Properties predicted by machine learning (not first-principles results):

According to an ML model of a learned potential, As14Sb16Se70 glass has a density of 4.7 g/cm³.
At the ML model of a learned potential level, Ge38As17Se45 glass shows a density of 4.6 g/cm³.
At the ML model of a learned potential level, Ge11As6S83 glass shows a density of 2.3 g/cm³.
According to an ML model of a learned potential, As43Te57 glass has a density of 5.4 g/cm³.
At the ML model of a learned potential level, amorphous Si97Mn3 oxynitride with 25% N shows a density of 2.5 g/cm³.
According to an ML model of a learned potential, amorphous Si88Ta8Y4 oxide has a density of 2.7 g/cm³.
At the ML model of a learned potential level, (MgO)0.62(Al2O3)0.266(SiO2)0.114 glass shows a density of 2.8 g/cm³.
At the ML model of a learned potential level, amorphous Si53Mg32Ti15 oxide shows a density of 2.7 g/cm³.
At the ML model of a learned potential level, Si0.61Al0.33Sr0.06O1.521N0.169 glass shows a density of 2.6 g/cm³.
According to an ML model of a learned potential, amorphous Ge31Te11Si11Sb47 has a density of 5.3 g/cm³.
At the ML model of a learned potential level, amorphous Si20Ga13Se67 shows a density of 3.6 g/cm³.
According to an ML model of a learned potential, Si28Te18S54 glass has a density of 2.4 g/cm³.
At the ML model of a learned potential level, Ge20Si9Sb24S47 glass shows a density of 3.6 g/cm³.
According to an ML model of a learned potential, Si0.8Sc0.2O1.051N0.566 glass has a density of 2.8 g/cm³.
According to an ML model of a learned potential, (SiO2)0.81(TiO2)0.19 glass has a density of 2.3 g/cm³.
At the ML model of a learned potential level, Ga15As9Te76 glass shows a density of 5.5 g/cm³.
According to an ML model of a learned potential, (MgO)0.734(Ga2O3)0.266 glass has a density of 3.6 g/cm³.
At the ML model of a learned potential level, Ga0.83Sc0.17O1.369N0.087 glass shows a density of 4.2 g/cm³.
At the ML model of a learned potential level, amorphous Si68La25Ti7 oxide shows a density of 3.4 g/cm³.
According to an ML model of a learned potential, amorphous Al40Si33Mg27 oxide has a density of 2.6 g/cm³.
According to an ML model of a learned potential, La0.37Si0.36Y0.21Ti0.06O1.022N0.459 glass has a density of 4.9 g/cm³.
According to an ML model of a learned potential, Ga8Ge37Se55 glass has a density of 4.6 g/cm³.
At the ML model of a learned potential level, (SiO2)0.67(TiO2)0.33 glass shows a density of 2.6 g/cm³.
According to an ML model of a learned potential, amorphous As41Ge20S33Se6 has a density of 3.7 g/cm³.
At the ML model of a learned potential level, amorphous Ge37Sb12As10Se41 shows a density of 4.8 g/cm³.
At the ML model of a learned potential level, amorphous Ti54S46 oxynitride with 20% N shows a density of 3.7 g/cm³.
At the ML model of a learned potential level, Ga8As11Se81 glass shows a density of 4.2 g/cm³.
At the ML model of a learned potential level, amorphous Sb44Ga9Se21Te26 shows a density of 5.7 g/cm³.
According to an ML model of a learned potential, amorphous Ge43S27Te30 has a density of 4.5 g/cm³.
According to an ML model of a learned potential, Ge8Si40S52 glass has a density of 2.1 g/cm³.
At the ML model of a learned potential level, amorphous Ge13Si18As19S46Se4 shows a density of 2.7 g/cm³.
According to an ML model of a learned potential, Si0.55Sc0.23Al0.19Y0.03O1.62N0.103 glass has a density of 2.8 g/cm³.